* VBa on amorphous ZrO2: ML-r²SCAN (remark: a learned potential made the glass) unrelaxed work of separation 2.79 J/m²
* largely disordered NiTa/a-ZrO$_{2}$ interface: ML-r²SCAN (remark: a learned potential made the glass) unrelaxed work of separation 3.77 J/m²
* largely disordered Pb3Zr on amorphous Al2O3 with 7 O/nm² between them: ML-r²SCAN (remark: a learned potential made the glass) unrelaxed work of separation 3.02 J/m²
* SbSi/a-HfO$_{2}$ interface: ML-r²SCAN (remark: a learned potential made the glass) unrelaxed work of separation 0.85 J/m²
* MgTa/a-Al$_{2}$O$_{3}$ interface: ML-r²SCAN (remark: a learned potential made the glass) unrelaxed work of separation 1.68 J/m²
* largely disordered Cd/a-Al$_{2}$O$_{3}$ interface, with 7 O/nm² at the interface: ML-r²SCAN (remark: a learned potential made the glass) unrelaxed work of separation 2.98 J/m²
* CrAl/a-ZrO$_{2}$ interface: ML-r²SCAN (remark: a learned potential made the glass) unrelaxed work of separation 2.16 J/m²
* Pd3Be on amorphous ZrO2: ML-r²SCAN (remark: a learned potential made the glass) unrelaxed work of separation 1.60 J/m²